Ni–Hf–Mo metallic glass (79 at.% Ni, 13 at.% Hf and 8 at.% Mo) by ML-r2SCAN (remark: a learned potential made the glass) → ρ 10.53 g/cc
GaAsP (P fraction 0.1875)/aluminum phosphide (substrate: Al0.4375Ga0.5625As(001)) by ML-HSE06 + spin-orbit coupling (remark: this method failed a lab check) → conduction band offset of AlP with respect to GaAs0.8125P0.1875 -0.43 eV
Mg4Pd2ScAu (No. 166) by ML-r2SCAN → ΔH_f -0.56 eV atom⁻¹
CdS0.6875Se0.0625Te0.25/AlAsSb (Sb fraction 0.625) (substrate: InP(001)) by ML-HSE06 + spin-orbit coupling (remark: this method failed a lab check) → valence band offset of CdS0.6875Se0.0625Te0.25 with respect to AlAs0.375Sb0.625 -0.89 eV
amorphous titanium zirconium hafnium oxide (Zr/(Ti+Zr+Hf) = 0.26, Hf/(Ti+Zr+Hf) = 0.2) by ML-r²SCAN+rVV10 (remark: a learned potential made the glass) → modulus of elasticity in tension 133 GPa
Nb3Rh2Pt (No. 123), Rh–Nb exchange defect, charge: 0 by ML-r2SCAN → formation energy of a close antisite pair 0.81 eV
Ia-3 In2O3(100) on P-43m Cu3TaS4(100) by ML-r²SCAN+rVV10 with HSE06 band edges → valence band offset of In2O3 with respect to Cu3TaS4 -1.38 eV
V3Ni on amorphous ZrO2 by ML-r2SCAN (remark: a learned potential made the glass; this method failed a lab check) → effective work function 4.03 eV